The (111̄) surface of UScSr₂S₆ in P2₁/c, No. 14 was studied in ML-r2SCAN meta-GGA, where its surface formation energy equals 0.62 J/m^2.

Within ML-r2SCAN+U, the (011) surface of CrMgF₅ in P2₁2₁2₁, No. 19 is found to have a surface formation energy of 0.81 J/m^2.

The (210) surface of Al₃Pt₂ in Pnma, No. 62 was studied in ML-r2SCAN meta-GGA, where its surface formation energy equals 1.47 J/m^2.

Within ML-r2SCAN meta-GGA, the (001) surface of Mn₅Ta₇ in P4/mmm, No. 123 is found to have a surface formation energy of 3.23 J/m^2.

Within ML-r2SCAN+rVV10, the (111) surface of La6RuTe2 in Fm-3m is found to have a surface formation energy of 0.74 J/m^2.

The (001) surface of GaFeCu₂S₄ in P2₁, No. 4 was studied in ML-r2SCAN meta-GGA, where its surface formation energy equals 0.47 J/m^2.

Within ML-r2SCAN meta-GGA, the (010) surface of InAl3O6 in Pna21 is found to have a surface formation energy of 1.69 J/m^2.

The (001) surface of Bi₃SrBe₆F₈ in P4mm, No. 99 was studied in ML-r2SCAN+rVV10, where its surface formation energy equals 0.43 J/m^2.